## Si [Fd-3m], As on Si's site
ML-HSE06 results
remark: further charges may be stable
transition level above valence band (0/-1): 1.4 eV

## Ga1 P1 [P6₃mc], Ga vacancy (V_Ga)
ML-r²SCAN with HSE06 band edges results
remark: further charges may be stable
transition level above valence band (0/-1): 0.5 eV